## C$_{2}$H$_{10}$As$_{2}$Ta$_{2}$O$_{4}$ (space group C2/c, #15)
ML-r²SCAN+rVV10 results
effective hole mass: 2.71 m0

## Al2SnTe (space group P-4m2)
ML-r²SCAN+rVV10 results
effective hole mass: 0.38 m0